Surrogate-model predictions

At the ML-HSE06 level, the As_Zr-Nb_Zr complex in zircon, ZrSiO4 shows a binding energy of the complex formed via As_Zr(-1) + Nb_Zr(0) → As_Zr–Nb_Zr(-1) of 0.24 eV.

According to ML-estimated HSE06, a N_O substitution next to Te at an O site in baddeleyite (ZrO2) (remark: shallow levels aren't counted) has a thermodynamic charge transition level (+7/+5) from the valence band of 0.72 eV.

According to ML-HSE06, In on Hf's site next to interstitial vanadium (V, which isn't a vacancy) in monoclinic HfO2 [P21/c] (remark: shallow levels aren't counted) has a transition level above valence band (+1/0) of 3.56 eV.

At the ML-predicted HSE06 level, Y on the Zr sublattice as a nearest neighbour of the Hf_Zr substitutional defect in HfZrO4 [Pc] (an ordered alloy) shows a binding energy with the Fermi level at mid-gap of 0.01 eV.